At the ML-r2SCAN+rVV10 with HSE06 band edges level, Mg_Ga in AlGa7Sb8 in F-43m, cubic (remark: further charges may be stable) shows a (0/-1) defect level above the top of the valence band of 0.01 eV.

According to ML-r2SCAN with HSE06 band edges, Li on Zn's site in MgZn7O8 in P3m1 (remark: further charges may be stable) has a (0/-1) defect level above the top of the valence band of 0.51 eV.

At the ML-HSE06 hybrid DFT level, Li_Hg in Cd3HgTe4 in I-42m, tetragonal (remark: further charges may be stable) shows a (0/-1) defect level above the top of the valence band of 0.03 eV.

According to ML-HSE06 hybrid DFT, Cl on S's site in NbS4 in C2/c (remark: further charges may be stable) has a (0/-1) defect level above the top of the valence band of 0.46 eV.

At the ML-r2SCAN with HSE06 band edges level, Tb_Sr in N10Si7Sr in Pc, monoclinic (remark: further charges may be stable; 4f levels left out) shows a (0/-1) defect level above the top of the valence band of 4.42 eV.

According to ML-DD-RSH-CAM, Cr_Ti in O5TiY2 in Pnma, orthorhombic (remark: further charges may be stable) has a (0/-1) defect level above the top of the valence band of 3.11 eV.

According to ML-r2SCAN+rVV10 with HSE06 band edges, C_Sb in gallium antimonide in F-43m, cubic (remark: further charges may be stable) has a (0/-1) defect level above the top of the valence band of 0.02 eV.

At the ML-r2SCAN with HSE06 band edges level, Li_Zn in N2Sr2Zn in I4/mmm, tetragonal (remark: further charges may be stable) shows a (0/-1) defect level above the top of the valence band of 0.26 eV.

According to ML-r2SCAN with HSE06 band edges, Al_Si in β-silicon triboride (remark: further charges may be stable) has a (0/-1) defect level above the top of the valence band of 1.13 eV.

At the ML-r2SCAN+rVV10 with HSE06 band edges level, Cu_Li in Cu2LiNbSe4 in Ama2, orthorhombic (remark: further charges may be stable) shows a (0/-1) defect level above the top of the valence band of 2.31 eV.

According to ML-r2SCAN+rVV10 with HSE06 band edges, Mg_Al in Al2AsSb in P-4m2, tetragonal (remark: further charges may be stable) has a (0/-1) defect level above the top of the valence band of 0.07 eV.

At the ML-DD-RSH-CAM level, Ni_Ga in Ga2MoNiO6 in C2/c, monoclinic (remark: further charges may be stable) shows a (0/-1) defect level above the top of the valence band of 1.35 eV.

At the ML-HSE06 hybrid DFT level, B on Si's site in SiO2 in C2221 (remark: further charges may be stable) shows a (0/-1) defect level above the top of the valence band of 1.90 eV.

According to ML-r2SCAN with HSE06 band edges, Ge on As's site in HoAsO4 in I41/amd (remark: further charges may be stable; 4f levels left out) has a (0/-1) defect level above the top of the valence band of 1.73 eV.

According to ML-r2SCAN with HSE06 band edges, V_Te in calcium orthotellurate in R-3, rhombohedral (remark: further charges may be stable) has a (0/-1) defect level above the top of the valence band of 2.43 eV.

According to ML-r2SCAN with HSE06 band edges, Cr_Cu in Al2Cu2S3Se in C2, monoclinic (remark: further charges may be stable) has a (0/-1) defect level above the top of the valence band of 2.64 eV.

According to ML-DD-RSH-CAM, Li_Si in Al3HgLiO12Si3 in P-1, triclinic (remark: further charges may be stable) has a (0/-1) defect level above the top of the valence band of 3.26 eV.

At the ML-HSE06 hybrid DFT level, Mn on Ga's site in Lu5GaS9 in P-1 (remark: further charges may be stable) shows a (0/-1) defect level above the top of the valence band of 0.82 eV.

According to ML-r2SCAN+rVV10 with HSE06 band edges, S_As in As4BeMgSn2 in I-4, tetragonal (remark: further charges may be stable) has a (0/-1) defect level above the top of the valence band of 0.97 eV.

According to ML-r2SCAN+rVV10 with HSE06 band edges, Y_Mg in CdMgTe2 in P3m1, trigonal (remark: further charges may be stable) has a (0/-1) defect level above the top of the valence band of 2.24 eV.

According to ML-r2SCAN with HSE06 band edges, O on Os's site in Cs2RbOsO4 in C2 (remark: further charges may be stable) has a (0/-1) defect level above the top of the valence band of 1.23 eV.

At the ML-r2SCAN+rVV10 with HSE06 band edges level, V_Ba in Ba5S6Sr in C2/m, monoclinic (remark: further charges may be stable) shows a (0/-1) defect level above the top of the valence band of 0.76 eV.

According to ML-r2SCAN with HSE06 band edges, Li_Ca in calcium nitride fluoride in Fd-3m, cubic (remark: further charges may be stable) has a (0/-1) defect level above the top of the valence band of 0.85 eV.

According to ML-r2SCAN with HSE06 band edges, O_As in As2PdS4 in P21/c, monoclinic (remark: further charges may be stable) has a (0/-1) defect level above the top of the valence band of 0.92 eV.

At the ML-HSE06 hybrid DFT level, Ag_Bi in AsBiSe2Te in R3m, rhombohedral (remark: further charges may be stable) shows a (0/-1) defect level above the top of the valence band of 0.00 eV.

According to ML-r2SCAN with HSE06 band edges, Zr_Ge in lithium metathiogermanate in Cc, monoclinic (remark: further charges may be stable) has a (0/-1) defect level above the top of the valence band of 3.10 eV.

At the ML-HSE06 hybrid DFT level, Nd on Sn's site in Be2SnSiAs4 in I-4 (remark: further charges may be stable; 4f levels left out) shows a (0/-1) defect level above the top of the valence band of 0.07 eV.

At the ML-DD-RSH-CAM level, V_N in BeGe2N4Zn in I-4, tetragonal (remark: further charges may be stable) shows a (0/-1) defect level above the top of the valence band of 3.64 eV.

According to ML-HSE06 hybrid DFT, Mg on Cu's site in BaCu4SeS2 in P4/mmm (remark: further charges may be stable) has a (0/-1) defect level above the top of the valence band of 1.07 eV.

According to ML-r2SCAN with HSE06 band edges, C on N's site in BAl7N8 in Cm (remark: further charges may be stable) has a (0/-1) defect level above the top of the valence band of 2.00 eV.

At the ML-r2SCAN with HSE06 band edges level, Li_Ca in beta-calcium tetraborate (remark: further charges may be stable) shows a (0/-1) defect level above the top of the valence band of 1.70 eV.

According to ML-r2SCAN with HSE06 band edges, O_i in EuGeO8P2 in C2/m, monoclinic (remark: further charges may be stable) has a (0/-1) defect level above the top of the valence band of 1.56 eV.